Within ML-r2SCAN+rVV10, bilayer GaSb2 (remark: this method failed a lab check) is found to have a work of separation of 0.316 J/m².
Mo2ZnLi2O8 in R3 was studied in ML-r2SCAN+U, where its bulk modulus equals 34.7 GPa.